{"compound": "Na3Li8Er3O10", "space_group": "C2/c", "system": "(100) surface", "method": "ML-r²SCAN", "remark": "4f levels left out", "valence band maximum below the vacuum level [eV]": 3.8}
{"compound": "Ni3Cu4ZnO9", "space_group": "Fmmm", "method": "ML-r²SCAN", "formation energy per atom [eV/atom]": -1.0}